formula; symmetry; case; functional; remark; result
(101) tetragonal CaSiO surface; P4/nmm, No. 129; -; ML-r2SCAN meta-GGA; -; E_vac − EF 3.12 eV
(001) triclinic Mg3Ge3Te2O12 surface; P-1, No. 2; from the bulk band edges; ML-r2SCAN meta-GGA; -; VBM depth below vacuum 6.01 eV
CaZn5Co2S4O5; P21; -; ML-r2SCAN+rVV10; without LO-TO splitting; highest optical phonon frequency at Γ 604 cm^-1
Mg5In2Sn4; P2/m; -; ML-r2SCAN meta-GGA; -; rigidity modulus 12.4 GPa
tetragonal Pd8Zr2As; P4/mmm, No. 123; -; ML-r2SCAN meta-GGA; -; electrical resistivity at 300 K 29.2 μΩ-cm
Ge4Se9; Pca21; F on Se's site; ML-HSE06 hybrid DFT; further charges may be stable; (0/-) thermodynamic transition level above the valence band edge 1.19 eV
hexagonal RbVF3; P63/mmc, No. 194; -; ML-r2SCAN+U+rVV10; without LO-TO splitting; highest optical phonon frequency at Γ 507 cm^-1
amorphous SiO2–HfO2 dielectric stack incorporating a layer of Mo–Sc–O with cation fractions of 50% Mo and 50% Sc; -; -; ML-r2SCAN meta-GGA; "a learned potential made the glass; this method failed a lab check; the HfO2 is largely crystalline"; Vth shift -0.162 V
amorphous Ge28Sb7Se61Te4; -; -; ML-r2SCAN+rVV10; a learned potential made the glass; density 4.41 g/cc
Ti2CCl2–ZrS3 monolayer interface; -; -; ML-r2SCAN+rVV10 with HSE06 band edges; this method failed a lab check; n-type Schottky barrier height 0.23 eV
orthorhombic C9H11BrN2O; Imm2, No. 44; -; ML-r2SCAN+rVV10; -; effective mass of holes 6.2 m0
(-111) triclinic ordered LaYMo1.5W1.5O12 surface; P1, No. 1; from the bulk band edges; ML-r2SCAN meta-GGA; -; VBM depth below vacuum 7.92 eV